Properties predicted by machine learning for materials that may not exist:

[ML-r2SCAN meta-GGA] Mg6Sc15Ga4Ag5 in P4/mmm: ħω_p = 2.03 eV
[ML-r2SCAN meta-GGA] Ba3 Ca6 Nb6 O27 Pd2 Zn1 in C2221: electronic part of the relative permittivity (ε_el) = 5.25
[ML-r2SCAN+rVV10] MgO(110) (rock salt type)–CuPd(110) interface (remark: this method failed a lab check): separation work = 1.93 J/m^2
[ML-r2SCAN meta-GGA] Cu1 In2 Zn5 in Pbam: estimated E_g = 0.00 eV
[ML-r2SCAN+rVV10] In5Ag3Au2S10 in I-42d: static k value = 13.2
[ML-r2SCAN+rVV10] Lu4Hf3Mg3Bi2S18 in P-31m: bulk modulus B_0 = 53 GPa
[ML-GW (G0W0@HSE06)] Cl4 Nb1 O1 Tl1 in Pbca: estimated E_g = 4.11 eV
[ML-r2SCAN meta-GGA] ZnO(10-10) with a Nb3Rh overlayer: specific interface energy γ_i = 0.39 J/m^2
[ML-r2SCAN meta-GGA] PtAl2 (platinum dialuminide) in Pa-3: intrinsic resistivity at 300 K = 9.6 μΩ-cm
[ML-HSE06 hybrid DFT] Cu1 Ge1 Se7 Y3 in P63, Ti_Y (remark: further charges may be stable): E(+/0) - E_VBM = 0.72 eV
[ML-DD-RSH-CAM] Cu2TiSe3 in C2/m, interstitial H (remark: further charges may be stable): E(+/0) - E_VBM = 0.57 eV
[ML-HSE06 hybrid DFT] Mo8 O32 Pt1 Sn7 in C2: estimated E_g = 1.92 eV